Surrogate-model predictions (not first-principles results).

ML-HSE06 run on BaCaLa8Si6O26 in P3 finished: estimated band gap = 6.4 eV
ML-HSE06 run on GaSiAs in P3m1 finished: estimated band gap = 1.4 eV
ML-HSE06 run on CdIn2I2Cl2 in C2/m finished: estimated band gap = 2.7 eV
ML-HSE06 run on Ca3TiO4Br2 in Amm2 finished: estimated band gap = 4.9 eV
ML-HSE06 run on Cs2TcI2Cl4 in C2/m finished: estimated band gap = 2.5 eV
ML-HSE06 run on K4Np3PaMoO15 in Im-3m finished: estimated band gap = 2.1 eV
ML-HSE06 run on CuAu2O2(IrO4) in C2/c finished: estimated band gap = 0.6 eV
ML-HSE06 run on CaLaMoWO6 in Pc finished: estimated band gap = 1.4 eV